# Estimates from a network trained on simulations for real and hypothetical materials (not calculations)

ML-r²SCAN+U+rVV10 shifted to the HSE06 gap gives Na2MnCl6 (space group P-31m) an optical birefringence at 589 nm of 0.043.
ML-r²SCAN+rVV10 shifted to the HSE06 gap gives Pd6Ga2S9 (space group P-31m) an optical birefringence at 589 nm of 0.45.
ML-r²SCAN shifted to the HSE06 gap predicts that BiAlWO₆ (space group Pna2₁, No. 33) has an optical birefringence at 589 nm of 0.068.
ML-r²SCAN+rVV10 shifted to the HSE06 gap predicts that C24H40O2Si2 (space group P-1) has an optical birefringence at 589 nm of 0.168.
ML-r²SCAN shifted to the HSE06 gap predicts that K4Ta2MnNb2Pt2Se14 (space group P-1) has an optical birefringence at 589 nm of 0.74.
ML-r²SCAN shifted to the HSE06 gap predicts that RbFr(HF₂)₂ (space group I422, No. 97) has an optical birefringence at 589 nm of 0.0119.
ML-r²SCAN shifted to the HSE06 gap predicts that CsK2Mg2F7 (space group I4/mmm) has an optical birefringence at 589 nm of 0.0016.
ML-r²SCAN+rVV10 shifted to the HSE06 gap predicts that C₁₆H₁₅BrN₂O (space group P1̄, No. 2) has an optical birefringence at 589 nm of 0.43.
ML-r²SCAN+rVV10 shifted to the HSE06 gap gives Ba₇Al₄S₁₃ (space group C2/c, No. 15) an optical birefringence at 589 nm of 0.031.
ML-r²SCAN+U shifted to the HSE06 gap gives Ca2CrTaO6 (space group P-1) an optical birefringence at 589 nm of 0.0169.
ML-r²SCAN+rVV10 shifted to the HSE06 gap predicts that CsLiSnCl₆ (space group C2, No. 5) has an optical birefringence at 589 nm of 0.0103.
an ML model of an independent-particle absorption spectrum (r²SCAN, shifted to HSE06's gap) predicts that AgFeAl2Te4 (space group I-4) has an optical birefringence at 589 nm of 0.090.
ML-r²SCAN+U shifted to the HSE06 gap gives Mg₁₄NiMnO₁₆ (space group P4/mmm, No. 123) an optical birefringence at 589 nm of 0.0159.
ML-r²SCAN shifted to the HSE06 gap gives YTiSbO₆ (space group P3̄1c, No. 163) an optical birefringence at 589 nm of 0.106.
ML-r²SCAN+rVV10 shifted to the HSE06 gap predicts that Li₂MgBr₄ (space group Fmmm, No. 69) has an optical birefringence at 589 nm of 0.0106.
ML-r²SCAN shifted to the HSE06 gap predicts that BaUZrO₆ (space group P3̄1c, No. 163) has an optical birefringence at 589 nm of 0.158.